crystal, space group, case, theory, remark, result
HfTi5N5, #12, -, ML-r2SCAN, -, average linear thermal expansivity at T = 300 K 6.5 ×10⁻⁶ K⁻¹
monoclinic HfTe3(001)/orthorhombic AgCd2GaS4(100) interface, -, -, ML-r2SCAN+rVV10, this method failed a lab check, work of separation per unit area 0.28 J/m²
"amorphous Na–Si–Ta–O (15.7 at.% Na, 12.6 at.% Si, 11 at.% Ta and 60.6 at.% O)", -, -, ML-r2SCAN+rVV10, a learned potential made the glass, mass density (ρ) 4.34 g/cm3
Y3Ni3Ir2Ga, #189, -, ML-r2SCAN, -, shear modulus 42.5 GPa
Rb2U3(HPO3)4(PO4)2, #12, -, ML-HSE06, -, high-frequency dielectric constant ε∞ 2.75
ZnInAsS, #160, "(11-20) slab, from the bulk band edges", ML-HSE06, -, ionisation energy 5.16 eV
Y2Sc15Ta7C23, #10, -, ML-r2SCAN, -, plasma frequency 2.68 eV
CrNi2Ga2, #51, -, ML-r2SCAN, -, plasma frequency 2.90 eV
CuPd4Ga3, #166, (01-18) slab, ML-r2SCAN, -, vacuum work function 4.81 eV
tetragonal Si3Ge(210) [diamond structure (310)] deposited on tetragonal CuInSe2(101), -, -, ML-r2SCAN+rVV10 with HSE06 band edges, -, valence band offset of Si3Ge with respect to CuInSe2 0.47 eV
Ta5Sb4/6H-SiC(000-1), -, -, ML-r2SCAN with HSE06 band edges, this method failed a lab check, n-type SBH 1.25 eV
Au7Mn, #225, -, ML-r2SCAN, -, bulk modulus 145 GPa
YAuS2, #166, point defect N(S), ML-r2SCAN with HSE06 band edges, further charges may be stable, (0/1-) acceptor level above the valence band 0.51 eV
cubic Cs(100)/cubic Cu(100) interface, -, -, ML-r2SCAN+rVV10, this method failed a lab check, work of separation per unit area 0.92 J/m²
"amorphous In–Ge–Zn–O (34.1 at.% In, 3.6 at.% Ge, 2 at.% Zn and 60.3 at.% O)", -, -, ML-r2SCAN+rVV10, a learned potential made the glass, mass density (ρ) 6.65 g/cm3
Ba3Mn2As4Se11, Imm2, P on Se's site, ML-r2SCAN with HSE06 band edges, further charges may be stable, (1+/0) donor level above the valence band 0.33 eV
Cs4ThZn3W3O16, #23, -, ML-HSE06, -, estimated band gap 4.81 eV
"AlSb0.9375P0.0625–Al0.25Ga0.75As0.0625Sb0.9375 heterointerface, coherently strained to (110)-oriented GaAs0.1Sb0.9", -, -, ML-HSE06 with spin–orbit coupling, this method failed a lab check, valence band offset of AlP0.0625Sb0.9375 with respect to Al0.25Ga0.75As0.0625Sb0.9375 -0.33 eV
orthorhombic SrRuO3(010)/cubic CaO(100) contact, -, -, ML-r2SCAN+rVV10 with HSE06 band edges, this method failed a lab check, n-type SBH 2.93 eV
"amorphous Hf–Ti–O (28.3 at.% Hf, 5 at.% Ti and 66.7 at.% O)", -, -, ML-r2SCAN with HSE06's shift, a learned potential made the glass; this method failed a lab check, estimated E_Tauc 4.35 eV
Ca3MoO6, #12, -, ML-r2SCAN, -, valence-band hole effective mass 3.5 m₀
Ag2NpBr4F2, #2, -, ML-r2SCAN+rVV10, -, estimated band gap 1.21 eV
K7NbO6, #146, "interchange of one K atom and one Nb atom, charge: 0", ML-r2SCAN, -, E_f (close antisite pair) 2.69 eV
ZrO2, #14, point defect Ti(Zr), "an ML model of the study of a defect (r2SCAN, against HSE06's band edges)", further charges may be stable, E_f(defect) at EF = (EV + EC)/2 for the most favorable chemical potentials 0.63 eV